Estimated by a model fitted to DFT

Compound & Symmetry & Case & Functional & Remark & Result \\
\hline
monoclinic ZrO2 & P21/c & As on Zr's site next to Ga on Zr's site & surrogate HSE06 & - & pair binding energy for As$_{Zr}^{3-}$ + Ga$_{Zr}^{-}$ ⇌ (As$_{Zr}$-Ga$_{Zr}$)$^{4-}$ (> 0 is attractive) -0.08 eV \\
wurtzite GaN & - & vacancy-S pair (V$_{Ga}$–S$_{N}$) & ML-estimated HSE06 & - & pair binding energy for S$_{N}^{+}$ + V$_{Ga}^{0}$ ⇌ (S$_{N}$-V$_{Ga}$)$^{+}$ (> 0 is attractive) 1.83 eV \\
wurtzite AlN & - & P-Lu pair (P$_{Al}$–Lu$_{Al}$) & ML-HSE06 & shallow levels aren't counted & transition level ε(0/2−) measured from the VBM 4.86 eV \\
bixbyite Sc$_2$O$_3$ & Ia$\bar{3}$, No. 206 & La$_{i}$ diffusion, triply positive & ML-estimated r2SCAN & - & migration barrier 2.37 eV \\
InGaZnO$_4$ (indium gallium zinc oxide) & P2/m, No. 10 & vanadium interstitial defect adjacent to Te replacing O, ordered alloy structure & ML-predicted HSE06 & - & pair binding energy for E$_F$ = E$_v$ + E$_g$/2 (> 0 is attractive) 0.35 eV \\
alpha-quartz SiO2 & P3221 & Ge on Si's site next to interstitial Be & estimated HSE06 & shallow levels aren't counted & transition level ε(0/2−) measured down from the CBM 0.26 eV \\
2H-WS$_2$ & P6$_3$/mmc, No. 194 & Ga-Al pair (Ga$_{W}$–Al$_{W}$) & ML-predicted HSE06 & - & pair binding energy for Al$_{W}^{2-}$ + Ga$_{W}^{2-}$ ⇌ (Al$_{W}$-Ga$_{W}$)$^{4-}$ (> 0 is attractive) -1.42 eV \\
HfSiO4 & I41/amd & Lu on Hf's site next to Na on Hf's site & ML-predicted HSE06 & - & pair binding energy for Lu$_{Hf}^{0}$ + Na$_{Hf}^{+}$ ⇌ (Lu$_{Hf}$-Na$_{Hf}$)$^{+}$ (> 0 is attractive) 0.42 eV \\
4H-SiC & - & F-B pair (F$_{C}$–B$_{C}$) & estimated HSE06 & - & pair binding energy for neutral pair from neutral constituents (> 0 is attractive) 3.26 eV \\
zircon (ZrSiO$_4$) & - & H-Be pair (H$_{i}$–Be$_{Zr}$) & surrogate HSE06 & shallow levels aren't counted & transition level ε(2+/+) measured from the VBM 0.11 eV \\
o-HfO$_2$ & Pca2$_1$, No. 29 & Si-Mg pair (Si$_{O}$–Mg$_{Hf}$) & surrogate HSE06 & - & pair binding energy for Mg$_{Hf}^{2-}$ + Si$_{O}^{2-}$ ⇌ (Mg$_{Hf}$-Si$_{O}$)$^{4-}$ (> 0 is attractive) -0.61 eV \\
c-In$_2$O$_3$ & - & vacancy-C pair (V$_{In}$–C$_{In}$) & estimated HSE06 & shallow levels aren't counted & transition level ε(2+/+) measured down from the CBM 1.85 eV \\
anatase TiO2 & I41/amd & interstitial C next to interstitial vanadium (V, which isn't a vacancy) & estimated HSE06 & shallow levels aren't counted & transition level ε(0/−) measured from the VBM 3.48 eV \\
diamond cubic Si & - & Fe-Bi pair (Fe$_{i}$–Bi$_{Si}$) & surrogate HSE06 & - & pair binding energy for Bi$_{Si}^{0}$ + Fe$_{i}^{0}$ ⇌ (Bi$_{Si}$-Fe$_{i}$)$^{0}$ (> 0 is attractive) 0.09 eV \\
h-BN & - & Be-As pair (Be$_{i}$–As$_{N}$) & ML-HSE06 & shallow levels aren't counted & transition level ε(+/0) measured from the VBM 4.01 eV \\
sphalerite ZnSe & - & Te-Cl pair (Te$_{Se}$–Cl$_{Se}$) & ML-HSE06 & - & pair binding energy for p-type limit, E$_F$ = E$_v$ (> 0 is attractive) 0.1 eV \\